ErMg in Pm-3m; ML-r2SCAN; spectral reflectance R(λ) at 550 nm: 55.5 %
Zr2Se3 in R-3c; ML-r2SCAN; magnetization M: 0.000 μB per atom
La3Zn2Ge2 in Immm; ML-r2SCAN; ε2 at 0.75 eV excluding the intraband (Drude) term: 22.3
Sc5Ti5S4N6 in P4/mmm; ML-r2SCAN; DOS at EF: 0.393 per eV per atom
LuB2 on diamond(111); ML-r2SCAN with HSE06 band edges (remark: this method failed a lab check); EF − Ev at the interface: 0.96 eV
ZrFe3Co6Cu6Pd in P1; ML-r2SCAN; Pugh's ductility index (B/G): 2.62
Ta3Ag in Cmcm; ML-r2SCAN; wavelength at the reflectance minimum: 425 nm
NbCuHg2Te6 in P2_1/m; ML-r2SCAN+rVV10; largest frequency gap in the phonon band structure: 17 1/cm
CaSb2N4 in P4_2/mbc; ML-r2SCAN; 11 component of the elastic stiffness tensor in Voigt notation: 136 GPa
Mg16Al9AgPd3 in P-3m1; ML-r2SCAN; crystallographic density Dx: 3.22 g/cm³
LaVSnMoSe4S4 in P-1; ML-r2SCAN + SOC; conduction-band spin splitting: 0.0 meV
C2H6NaO3SbSe in P21/c; ML-r2SCAN + SOC; k-linear conduction-band spin-splitting coefficient: 0.0000 eV Å
FrF2 in C2/m; ML-r2SCAN+rVV10 shifted to the HSE06 gap; estimated absorption threshold measured from the band-gap energy: 0.033 eV
C2H14B2N2 in P2_1/c; ML-r2SCAN + SOC; VB spin-splitting coefficient α: 0.0000 eV Å
RuTa2S4 in C2/m; ML-r2SCAN; formation energy E_f calculated with spin–orbit coupling (SOC): -0.97 eV atom⁻¹
YMgGe2 in Pmc2_1; ML-r2SCAN; wavelength at the reflectance minimum: 606 nm